All results below come from a machine-learned surrogate that estimates what the named method would give; none is a calculation or measurement. Some random noise has been added.

The best-site segregation energy (interface minus semiconductor interior) obtained with ML-predicted r²SCAN for sulfur at an interstitial site sitting between the In (body-centred tetragonal) film and the Ge(111) surface (remark: an idealized interface) is about -2.2 eV.
Going by ML-predicted r²SCAN, the segregation energy (energy change on moving the dopant from inside the semiconductor to its most stable interface site) for a single tantalum interstitial located at the Ge(100)/Ti2Cu3 boundary (remark: an idealized interface) should be -3.3 eV.
The dopant segregation energy for tin on the Si sublattice at the interface that SiGe(110) forms with ZrGe2 (remark: an idealized interface), according to ML-predicted r²SCAN, is about 0.0 eV.
ML-predicted r²SCAN | an interstitial hafnium atom at the boundary between Ge(100) and a film of VRh (remark: an idealized interface) | segregation energy (negative when the best interface site is more stable than a site inside the semiconductor) | -3.2 eV
The value we adopt for the ML-predicted r²SCAN segregation energy (final minus initial energy as the dopant leaves the semiconductor interior for the best interface site) of substitutional arsenic sitting between the amorphous ScTaO4 film and the SiGe(100) surface (remark: an idealized interface; a learned potential made the glass) is -0.29 eV.
Property: segregation energy (final minus initial energy as the dopant leaves the semiconductor interior for the best interface site); system: a single niobium interstitial at the interface of Si(111) with an overlayer of Li (remark: an idealized interface); ML-predicted r²SCAN value: about -0.3 eV.
Evaluating the segregation energy per atom (most stable interface position minus a position inside the semiconductor) for interstitial scandium at the interface that SiGe(110) forms with Sb (remark: an idealized interface) with ML-predicted r²SCAN gives -2.12 eV.
The ML-predicted r²SCAN value of the interface segregation energy (referenced to the dopant inside the semiconductor, negative if the best interface site attracts it) for aluminum on a host lattice site at an interface site in the FeCo2Si (Heusler type)/Si(110) stack (remark: an idealized interface) is -1.37 eV.
